Machine-learning estimates, not calculations

| Compound | Space group | Case | Theory | Remark | Result |
|---|---|---|---|---|---|
| diamond cubic Si | Fd-3m | C interstitial adjacent to a single Cr interstitial | ML-estimated HSE06 | - | binding energy with pair and constituents neutral 2.21 eV |
| GaN | - | Te on the N site paired with a N vacancy, q = 0, wurtzite | ML-estimated HSE06 | - | long-range migration barrier 4.61 eV |
| baddeleyite (ZrO2) | - | nearest-neighbour pair of the In_Zr substitutional defect and one Nb atom in place of a host Zr atom | ML-estimated HSE06 | - | binding energy (positive if they attract) (between neutral defects) 3.5 eV |
| corundum (Al2O3) | - | complex of Ga substituting for Al and substitutional Cu on the Al site at nearest-neighbour separation | estimated HSE06 | shallow levels aren't counted | E(+2/+1) − E_VBM 0.17 eV |